Neural-network predictions for possibly hypothetical materials.

Ir(001) deposited on Si-terminated CoSi(111) was studied in ML-r²SCAN+rVV10 (remark: this method failed a lab check), where its work of separation equals 4.74 J m⁻².